Machine-learning estimates, not calculations

Crystal & Symmetry & Case & Functional & Remark & Result \\
\hline
wurtzite GaN & - & Re on the Ga site beside a C_Ga substitution & ML-estimated HSE06 & shallow levels aren't counted & thermodynamic +3/+2 level above the valence band 1.44 eV \\
diamond cubic Si & - & Be_Si-Si_i pair & estimated HSE06 & - & energy gain upon Be_Si(-2) + Si_i(+2) → Be_Si–Si_i(0) 2.87 eV \\
tetragonal SrTiO3 & I4/mcm & Al on Ti's site next to Mn on Ti's site & estimated HSE06 & - & fixed-charge binding energy (q = -1) 0.01 eV \\
zinc-blende SiGe & - & Ag occupying one Si site with the Sc_Si substitutional defect as its nearest neighbour, an ordered alloy & surrogate HSE06 & shallow levels aren't counted & -1/-2 level relative to the VBM 0.65 eV \\
diamond-cubic Ge & Fd-3m & Ru on the Ge sublattice as a nearest neighbour of Ca substituting for Ge & ML-estimated HSE06 & - & energy lowering upon pairing, Ca_Ge(-2) + Ru_Ge(+2) → Ca_Ge–Ru_Ge(0) 1.66 eV \\
fluorite-type CoSi2 & - & vacancy-mediated Sb_Si (V_Si partner) & surrogate r2SCAN & - & migration energy 2.08 eV \\
monoclinic ZrO2 & - & complex of substitutional C on the Zr sublattice and a Cd_Zr substitution & ML-predicted HSE06 & shallow levels aren't counted & (-2/-4) level measured from the valence band maximum 4.5 eV \\
zinc-blende ZnSe & - & Zn vacancy adjacent to the Si-on-Zn substitution & surrogate HSE06 & - & Fermi-level-dependent binding energy at mid-gap 1.62 eV \\